Crystal; Space group; Theory; K0 [GPa]
CdMg2S2Te; Cmc21; ML-r2SCAN+rVV10; 53